Within ML-r²SCAN, Y2VCuZn4 (Amm2) is found to have an atomization energy per atom of 3.09 eV/atom.